Machine-learning estimates, not calculations

compound; method; remark; interfacial work of separation [J/m²]
trigonal TiTe2(0001) with a cubic YPd3(111) overlayer; estimated r2SCAN+rVV10; -; 1.5
cubic NbC(100) with a hexagonal Pm(0001) overlayer; estimated r2SCAN+rVV10; -; 2.6
pyrite-type PdSb2(100) with a bcc W(100) overlayer; estimated r2SCAN+rVV10; -; 3.1
cubic PbS(100) with a cubic CoGa(110) overlayer; estimated r2SCAN+rVV10; this method failed a lab check: work of separation; 1.2
cubic Mo3Ge(111) with a monoclinic Nb2Se(100) overlayer; estimated r2SCAN+rVV10; -; 2.8
orthorhombic InS(010) with a cubic Xe(110) overlayer; estimated r2SCAN+rVV10; -; 0.2
tetragonal Sr4As2O(001) with a B2 ErMg(100) overlayer; estimated r2SCAN+rVV10; this method failed a lab check: work of separation; 1.1
δ-Ni2Si(100) with a cubic ZrRu(100) overlayer; estimated r2SCAN+rVV10; -; 4.7
CoAl(110) deposited on LiNbO3(11−20); estimated r2SCAN+rVV10; this method failed a lab check: a work of adhesion's change between two substrates; 1.4
tetragonal BaNb4O6(100) with a cubic LaMg(100) overlayer; estimated r2SCAN+rVV10; -; 2
tetragonal Mo5Ge3(110) with a bcc Li(110) overlayer; estimated r2SCAN+rVV10; -; 2.3
rhombohedral KBrO3(11-20) with an orthorhombic Sr2Ge(001) overlayer; estimated r2SCAN+rVV10; -; 1.1
Cmmm Ta5B6(010) on Pnma Ni2Si(100); estimated r2SCAN+rVV10; -; 5.2
cubic TmAu(110) with an orthorhombic CaTi2O4(021) overlayer; estimated r2SCAN+rVV10; -; 2.7
Cmc21 Si2N2O(110) on Pmc21 AlGaN2(100) [wurtzite (11-20)]; estimated r2SCAN+rVV10; -; 3.3
fcc Ag(100) with a hexagonal NbB2(10-11) overlayer; estimated r2SCAN+rVV10; -; 2.2
orthorhombic VB(010) with a hexagonal Hf(0001) overlayer; estimated r2SCAN+rVV10; -; 5.2
hexagonal AlB2(10-12) with a cubic TiC(100) overlayer; estimated r2SCAN+rVV10; -; 3.2
hexagonal Ta3AlC2(0001) with a fcc Ac(111) overlayer; estimated r2SCAN+rVV10; -; 2.8